These calculated values have been blurred a little, so none is exact.

Within approximate r²SCAN+rVV10 with HSE06 band edges, the conduction band offset (PtSSe relative to BiTeCl) for 1L-PtSSe/1L-BiTeCl comes to about 1.43 eV.
Checked the approximate r²SCAN+rVV10 with HSE06 band edges conduction band offset (In₂Se₃-oct relative to MoO₃) for In2Se3-oct on MoO3 (remark: unreliable, as it has next to no gap) and got about 1.4 eV.
For the valence band offset (GeS relative to SrGeTeO₆) for Pnma GeS(100) on P312 SrGeTeO6(11-22), the approximate r²SCAN+rVV10 with HSE06 band edges value is about 3.0 eV.
With approximate HSE06 hybrid DFT, the double acceptor level (-/2-) above Ev for Al on Si's site next to vanadium (V, which isn't a vacancy) on Si's site in 4H-SiC (P63mc) is about 2.6 eV.
If you need the valence band offset (GaP relative to Al₀.₆₂₅Ga₀.₃₇₅P) for GaP/Al0.625Ga0.375P on GaP(001), approximate HSE06 with spin–orbit coupling gives 0.29 eV.
With exchange and correlation described by approximate HSE06 with spin–orbit coupling, the conduction band offset (In₀.₂₅Al₀.₇₅P₀.₈₁₂₅Sb₀.₁₈₇₅ relative to GaAs₀.₃₇₅P₀.₆₂₅) for the GaP₀.₆₂₅As₀.₃₇₅/In₀.₂₅Al₀.₇₅P₀.₈₁₂₅Sb₀.₁₈₇₅ heterojunction grown on GaAs(001) is about -0.18 eV.
Modelling the Al–vacancy pair moving on the Si sublattice in 3C-carborundum (F-43m, doubly negative, unpaired electrons: 3) (remark: The lowest form has the vacancy as far from the guest as the definition allows, so they may repel, and be kept together only by the definition; If the spin changes on the way, to 1 unpaired electrons, the barrier in r2SCAN could be as low as 3.68 eV; If the spin changes on the way, to 1 unpaired electrons, the barrier in HSE06 could be as low as 3.61 eV) with approximate r2SCAN meta-GGA, one finds that the energy barrier for three-dimensional migration is about 3.40 eV.
This section concerns a MgO(100) (Fm-3m)/InGaP₂(100) (P-4m2) [zincblende (110)] heterostructure, whose conduction band offset (MgO relative to InGaP₂) in approximate r²SCAN+rVV10 with HSE06 band edges is 2.69 eV.
For the ΔE_seg per defect of a (31-40) ruthenium grain boundary (form 2) containing an interstitial carbon impurity at position 1, approximate r²SCAN (Ansatz, on a learned potential's structure, mesh ang: 32) yields -1.09 eV.
The approximate HSE06 hybrid DFT number for the energy of the highest saddle point for an impurity jump of F migration by the vacancy mechanism in Al2O3 (R-3c, corundum, on O's site, paired with a vacancy of O, charge +1) (remark: At the highest saddle the closed shell isn't the lowest electronic state) is about 4.60 eV.
The value we adopt for the approximate r2SCAN meta-GGA interfacial segregation energy (Ge bulk reference) of the lithium interstitial defect at the interface formed by Si₀.₅Ge₀.₅ on the (001) face of germanium (at a coverage of 1.55 × 10¹⁴ atoms cm⁻²) (remark: the alloy is an ordered stand-in) is about 0.0 eV.
In the approximate HSE06 hybrid DFT description of Sr on Hf's site next to interstitial F in monoclinic HfO2 (P21/c) (remark: Sr_Hf–F_i(0) can rearrange into a lower defect; the host may rearrange around Sr_Hf–F_i(0); Sr_Hf–F_i can rearrange into a lower defect; the host may rearrange around Sr_Hf(0); the host may rearrange around F_i(0); F_i can rearrange into a lower defect), the binding energy of the complex (positive if bound) for Sr_Hf⁰ + Fᵢ⁰ -> (Sr_Hf–Fᵢ)⁰ is about 1.6 eV.
For the C–vacancy pair moving on the Ge sublattice in diamond-cubic germanium (Fd-3m, doubly negative), the energy of the highest saddle point for an impurity jump expected from approximate HSE06 hybrid DFT is about 2.39 eV.
Q: What is the approximate PBE0 transition level (6+/4+) above Ev for an Al substitutional on Ga next to a S substitutional on O in β-gallium sesquioxide (C2/m) (remark: Al_Ga–S_O(+6) can rearrange into a lower defect; Al_Ga–S_O(+6) may not be converged; the host may rearrange around Al_Ga–S_O(+4); the host may rearrange around Al_Ga–S_O(+6))? A: 1.09 eV.
